Properties predicted by machine learning (not first-principles results).

[ML-r2SCAN+rVV10] triclinic C₂H₆MnO₆As₂ [P1̄]: vibrational contribution to the free energy at 1000 K = -44 meV per atom
[ML-DFT-r2SCAN] trigonal Ga₂NbTa₃B₂ [P3m1]: average elastic wave velocity vm = 3.7 km/s